# Output of a DFT surrogate

melt-quenched amorphous Si₅As₁₉Sb₁₇Te₁₀Se₄₉ (at.%)
functional: an ML model of a learned potential
density: 4.6 g/cm^3

amorphous Ge28Sb18S54
functional: ML-r2SCAN with HSE06's shift
remark: a learned potential made the glass; this method failed a lab check
predicted Tauc optical gap: 1.3 eV

Sr2HfO4 in Pbca, (001) surface
functional: ML-r2SCAN
surface energy per unit area: 0.8 J/m²

cubic La₆ZnSn in Pm3̄, (210) face
functional: ML-PBEsol
work function φ: 3.1 eV

SrLaCrRuO6 in P2, (110) surface
functional: ML-RPBE
adsorption energy of atomic oxygen at the GGA-RPBE level: 0.3 eV

Dy₂O₂Te (103) deposited on SnF₃ (100)
functional: ML-r2SCAN+rVV10 with HSE06 band edges
remark: 4f levels left out
valence band offset (Dy₂O₂Te relative to SnF₃): 2.6 eV

cubic Y in Im3̄m, dilute limit of Pd doping
functional: ML-r2SCAN
solution energy referenced to the solute's elemental chemical potential: -1.1 eV

melt-quenched amorphous Nb₃₃Fe₁₃Sb₆Te₄₈ (at.%)
functional: ML-r2SCAN+rVV10
remark: a learned potential made the glass
formation energy per atom: -0.2 eV per atom